These calculated values have been blurred a little, so none is exact

formula & space group & system & functional & remark & binding energy E$_{b}$ ((Mg$_{Hf}$-N$_{O}$)[3+] from Mg$_{Hf}$[0] + N$_{O}$[3+], isolated defects minus complex) [eV] \\
\hline
monoclinic HfO$_{2}$ & P2$_{1}$/c & complex formed by nitrogen on the oxygen site and magnesium on the hafnium site & approximate HSE06 & Mg_Hf–N_O(+3) has rearranged away from the named sites; the host may rearrange around N_O(+3) & 3.74 \\